Machine-learning estimates, not calculations

surrogate HSE06 hybrid DFT run on monoclinic hafnium dioxide (No. 14), phosphorus replacing oxygen complexed with a vacant oxygen site (PO–VO) finished: binding energy (positive if they attract) (P_O(-1) + v_O(+1) → P_O–v_O(0)) = 1 eV